Rough figures, taken from calculations and perturbed at random.

Note on the InN(10-10)/SrNb2O6(101) heterojunction: CBO (InN − SrNb2O6) with approximate r2SCAN+rVV10 with HSE06 band edges is about -1.60 eV.
Turning to the tetragonal HfO2(100)/CdZnTe2(112) [zincblende (110)] heterojunction, the approximate r2SCAN+rVV10 with HSE06 band edges CBO (HfO2 − CdZnTe2) amounts to about 1.26 eV.
Q: What is the approximate r2SCAN+rVV10 with HSE06 band edges CBO (PtP2 − PtO2) for the PtP2(110)/PtO2(100) heterojunction? A: -0.70 eV.
For the V2MoO8(010)/HfS2(0001) heterojunction, the approximate r2SCAN+rVV10 with HSE06 band edges CBO (V2MoO8 − HfS2) is -1.2 eV.
The value we adopt for the approximate r2SCAN+rVV10 with HSE06 band edges CBO (Y3TaO7 − La2SiO5) of the Y3TaO7(110)/La2SiO5(10-1) heterojunction is about -0.71 eV.
If you need the CBO (MnF2 − InGaSb2) for the MnF2(110)/InGaSb2(100) [zincblende (110)] heterojunction, approximate r2SCAN+rVV10 with HSE06 band edges gives 1.9 eV.
The approximate r2SCAN+rVV10 with HSE06 band edges value of the CBO (YOF − HfSiO4) for the YOF(0001)/HfSiO4(100) heterojunction is 0.1 eV.
Applied to P21/m V2O5(001) on R-3m TlBiS2(0001), approximate r2SCAN+rVV10 with HSE06 band edges gives the CBO (V2O5 − TlBiS2) as -0.47 eV.
Note on the YScO3(001)/ZnAs(010) heterojunction: CBO (YScO3 − ZnAs) with approximate r2SCAN+rVV10 with HSE06 band edges is about 1.68 eV.
Estimated CBO (Sr2Sn − TiO2) for the Sr2Sn(001)/TiO2(112) [I4_1/amd] heterojunction (approximate r2SCAN+rVV10 with HSE06 band edges): about 0.82 eV.
Modelling I4/mmm Ba2ZrO4(001) on R-3m RbHoS2(0001) (remark: 4f levels left out) with approximate r2SCAN+rVV10 with HSE06 band edges, one finds that the CBO (Ba2ZrO4 − RbHoS2) is about -1.0 eV.
As for the Ca2Sn(101)/RbN3(101) heterojunction, the CBO (Ca2Sn − RbN3) with approximate r2SCAN+rVV10 with HSE06 band edges comes out at about -0.93 eV.
